Estimated by a model fitted to DFT

ML-HSE06 hybrid DFT predicts that a defect pair of Ti replacing Hf and Nb replacing Hf in monoclinic hafnium dioxide (remark: shallow levels aren't counted) has a charge-state transition level (-2/-3) referenced to the VBM of 5.49 eV.